Machine-learning estimates, not calculations

A complex of substitutional rhenium on the hafnium sublattice and the hafnium vacancy in monoclinic HfO2 was studied in ML-predicted HSE06, where its energy lowering upon pairing, Re_Hf(+2) + v_Hf(-4) → Re_Hf–v_Hf(-2) equals 2.4 eV.

Within ML-predicted r2SCAN, Mo on Si moving with a neighbouring V_Si in charge state -2 in SiC (F-43m) (3C) is found to have a migration barrier of 4.17 eV.